Rough figures, taken from calculations and perturbed at random.

We consider F on O's site next to Nb on Ti's site in rutile TiO2 (P42/mnm) (remark: sensitive to the host's soft mode), for which the approximate HSE06 association energy (neutral pair from neutral constituents, energy cost of separating the pair) is -0.16 eV.
Here the metastable charge-state transition level (0/1−) referenced to the VBM for the complex formed by a Ca substitutional on Hf and a Ti substitutional on Hf in monoclinic HfO2 (P21/c) (remark: the host may rearrange around Ca_Hf–Ti_Hf(0)) is given by approximate HSE06 as 1.40 eV.
Note on the complex formed by a N substitutional on O and an O monovacancy in cubic Sc2O3 (Ia-3): association energy (N_{O} (q = 0) + V_{O} (q = +2) -> (N_{O}-V_{O}) (q = +2), energy cost of separating the pair) with approximate PBE0 is 0.1 eV.
In the approximate r2SCAN description of the B–vacancy pair moving on the C sublattice in 4H-SiC (singly negative), the upper bound on the 3D migration barrier is about 4.42 eV.
The table lists the approximate HSE06 association energy (neutral pair from neutral constituents, energy cost of separating the pair) for P on N's site next to a vacancy of Ga in wurtzite GaN (P63mc) (remark: P_N–v_Ga(0) can rearrange into a lower defect; P_N–v_Ga can rearrange into a lower defect) as about 2.2 eV.
This section concerns Mn replacing Al or Ga at the interface of Al0.25Ga0.75N grown on GaN(0001) (incorporated dose: 2.85x10^14 at/cm2), whose energy at the Al site in bulk Al0.25Ga0.75N relative to the main interface site in approximate r2SCAN is 0.0 eV.
In the approximate HSE06 description of the complex formed by a P substitutional on Si and a Si monovacancy in 4H-SiC (P63mc) (remark: P_Si–v_Si(+1) can rearrange into a lower defect; P_Si–v_Si can rearrange into a lower defect), the charge-state transition level (1+/0) referenced to the VBM is about 0.19 eV.
The approximate r2SCAN minimum segregation energy for Pt in Co at 900 K is -0.8 eV.
[approximate r2SCAN+rVV10] The work of separation for a film of hexagonal C(0001) on cubic LaP(100) (remark: this method failed a lab check: work of separation) is 0.47 J/m².
The metastable charge-state transition level (1−/2−) under the CBM that approximate HSE06 assigns to the complex formed by a Ge substitutional on La and a Si substitutional on La in A-La2O3 is about 1.22 eV.
Applied to the Ti–vacancy pair moving on the Sc sublattice in bixbyite Sc2O3 (doubly negative), approximate HSE06 gives the maximum E_saddle among steps that move the dopant as 2.5 eV.
Evaluating the maximum E_saddle among steps that move the dopant for F migration by the vacancy mechanism in Sc2O3 (Ia-3, bixbyite, on O's site, paired with a vacancy of O, charge +1) (remark: At the highest saddle the closed shell isn't the lowest electronic state) with approximate HSE06 gives 2.21 eV.
What does approximate HSE06 give for the association energy (neutral pair from neutral constituents, energy cost of separating the pair) of the complex formed by a Lu substitutional on Hf and a W substitutional on Hf in monoclinic HfO2 (P21/c)? 3.6 eV.
According to approximate dielectric-dependent hybrid+SOC, the conduction band offset of LaScO3 with respect to La0.5Bi0.5ScO3 for the junction between LaxBi1−xScO3 (x = 0.5) and LaScO3, strained to LaScO3 (001) (remark: this method failed a lab check: barrier for electrons) equals 1.46 eV.
For W diffusing interstitially in bixbyite In2O3 (net charge +4) (remark: In r2SCAN a form with the displaced host atom further from the guest, or the host further rearranged, lies up to 1.2 eV below the lowest compact form; If the spin changes on the way, to 2 unpaired electrons, the barrier in r2SCAN could be as low as 1.58 eV; If the spin changes on the way, to 2 unpaired electrons, the barrier in HSE06 could be as low as 1.50 eV), approximate HSE06 gives the migration barrier for 3D diffusion as about 1.80 eV.
Checked the approximate r2SCAN E_f^vac for the Ni–vacancy pair moving on the Cu sublattice in Cu and got 0.99 eV.
